These calculated values have been blurred a little, so none is exact

formula; system; method; remark; E_bind ((Zr_Hf-v_Hf)′′′′ from Zr_Hf× + v_Hf′′′′, isolated defects minus complex) [eV]
monoclinic hafnia; Zr_Hf-v_Hf; approximate HSE06 hybrid DFT; "Zr_Hf–v_Hf(-4) may not be converged; v_Hf(-4) may not be converged"; 0